Properties predicted by machine learning for known or invented materials

## Al₂GeO₅ [Pnnm], (110) face, from the bulk band edges
ML-r²SCAN results
ionization potential (IP): 9.6 eV

## MgSr₅O₆ [C2/m], (111) face, from the bulk band edges
ML-r²SCAN results
ionization potential (IP): 3.7 eV

## Cs₃CrF₇ [P4/mbm], (110) face, from the bulk band edges
ML-HSE results
ionization potential (IP): 7.0 eV

## BeB2C2 [Pmmn], (011) surface, from the bulk band edges
ML-HSE results
ionization potential (IP): 5.5 eV

## Ba2SeTe [R-3m], (01-12) surface, from the bulk band edges
ML-r2SCAN+rVV10 results
ionization potential (IP): 4.6 eV

## Mg₃CdO₄ [Cmmm], (201) face, from the bulk band edges
ML-HSE results
ionization potential (IP): 5.6 eV

## Fr₄Re₆(CN)₄S₉ [P1̄], (010) face, from the bulk band edges
ML-HSE results
ionization potential (IP): 4.7 eV

## Hf7Th2I3N11 [Cc], (010) surface, from the bulk band edges
ML-HSE results
ionization potential (IP): 5.3 eV

## CsNH2SO3 [Pbcm], (100) surface, from the bulk band edges
ML-r²SCAN results
ionization potential (IP): 6.7 eV

## SrU₂S₅ [P2₁/c], (010) face, from the bulk band edges
ML-HSE results
ionization potential (IP): 5.5 eV

## LuHfTaN₄ [P2₁/c], (010) face, from the bulk band edges
ML-HSE results
ionization potential (IP): 4.7 eV

## C₁₂H₂₅NO₅ [P1], (1̄11) face, from the bulk band edges
ML-HSE results
ionization potential (IP): 6.6 eV